Learned estimates of DFT results for materials that may not exist (not first-principles results)

Calculations on the (113) surface of K2HgSb4 (P-4m2) with ML-r2SCAN+rVV10 yield a surface energy σ of 0.40 J/m².
Calculations on vanadium hemicarbide (#164) with ML-r²SCAN yield an average linear thermal expansion coefficient at 300 K of 5.0 10⁻⁶/K.
With ML-r2SCAN with HSE06 band edges, we obtain for cadmium-site vanadium in Y2CdS4 (#62) (remark: further charges may be stable) an ε(0/−) − Ev of 3.12 eV.
Calculations on TiAl2 on AlSb(001) with ML-r²SCAN yield an interface energy per unit area of 1.22 J/m².
Calculations on CuMnF6 (#163) with ML-r2SCAN+U (remark: without LO-TO splitting) yield a highest optical phonon frequency at Γ of 635 cm⁻¹.
With ML-r2SCAN+rVV10, we obtain for a (100)-oriented Na2Sn14GeTe7Se10 surface (#11) a valence band maximum below the vacuum level of 4.52 eV.
With ML-r2SCAN, quasi-harmonic to first order, we obtain for Ba2CO4 (#62) a mean linear thermal expansion coefficient at 300 K from r2SCAN of 18.9 10⁻⁶/K.
Calculations on the (112) surface of Tl2Mg5Te8 (I-4m2) with ML-r2SCAN+rVV10 yield a valence band maximum below the vacuum level of 5.49 eV.